Values estimated by a neural network for materials that may not exist (not calculations).

Pt3Ge2 (001)/HfO2 (010) [Pbca] junction / ML-r2SCAN+rVV10 / d_min (film–substrate): 1.84 Å
cubic TaN (100)/PmPo (100) junction / ML-r2SCAN+rVV10 / d_min (film–substrate): 2.50 Å